Estimates for ideal, clean interfaces

1. Pmmn Cu3Al(100) on I4/mmm Ca4As2O(103): surrogate r2SCAN+rVV10 (remark: this method failed a lab check: work of separation) interface separation energy 1.78 J/m^2
2. Cu3Au(111)/Pd2Si(11−21) interface: surrogate r2SCAN+rVV10 (remark: this method has passed no lab check, and failed one on pairs that react) work of interfacial separation per unit area 2.81 J/m^2
3. W(100) (Im-3m) with a hexagonal Ta2AlC(0001) overlayer: surrogate r2SCAN+rVV10 interface separation energy 5.71 J/m^2
4. rhombohedral Cr2O3(0001) with a cubic La(111) overlayer: surrogate r2SCAN+rVV10 (remark: this method failed a lab check: work of separation) interface separation energy 3.15 J/m^2
5. cubic Cr(110) with a cubic NiSi2(110) overlayer: surrogate r2SCAN+rVV10 interface separation energy 3.74 J/m^2
6. Pm-3m LuPd(110) on P-62m Pt2Ge(10-11): surrogate r2SCAN+rVV10 interface separation energy 3.63 J/m^2
7. cubic Si(111) with a hexagonal Ni3N(0001) overlayer: surrogate r2SCAN+rVV10 (remark: this method failed a lab check: work of separation) interface separation energy 3.93 J/m^2